ML-r2SCAN+rVV10 predicts that Ba13B66 in P4/mmm has a best-axis ρλ of 77 ×10⁻¹⁶ Ω m². ML-r2SCAN+rVV10 shifted to the HSE06 gap predicts that BeIn4P4S in R3m has an ordinary index n_o at 589 nm (E ⊥ c) of 3.2. ML-DFT (r2SCAN) predicts that LaY2Mg7 in Cmmm has an interband contribution to ε_2 at 5 eV of 3.8. ML-r2SCAN+SOC predicts that Ra6Sc2Lu4O15 in P2/c has an α (VB spin splitting) of 0.000 eV Å. ML-DFT (r2SCAN) predicts that V6W15C18N4 in P-62m has an interband contribution to ε_2 at 1.25 eV of 19. ML-r2SCAN and r2SCAN+rVV10 gives La2TeSO in P2_12_12_1 a wavenumber of the highest-lying longitudinal polar phonon of 463 1/cm. ML-r2SCAN+rVV10 gives TaIr3(100) (Pm-3m) on Ca2In2O5(100) (Ima2) an interfacial dipole of 0.5 eV. ML-r2SCAN+rVV10 with HSE06 band edges gives a substitutional Si impurity in phosphorus in Cmce (defect formation energy minimized over growth conditions) (remark: further charges may be stable) a formation energy (charge 0, Fermi level at VBM) of 1.2 eV. ML-r2SCAN+SOC predicts that KU2In2ClO9 in C2 has a conduction-band spin-splitting coefficient α of 0.127 eV Å. ML-r2SCAN+U gives Hf4BiMo6WO30 in P1 a slope of ln(magnetic moment) vs. ln(volume) of 0.0. ML-r2SCAN+U predicts that Y2CuMnO5 in P-6m2 has an atomic volume of 14 Å³ per atom. ML-DFT (r2SCAN) gives Ca12Sb3As2PO3 in C2 a m_e* along c of 0.5 m₀.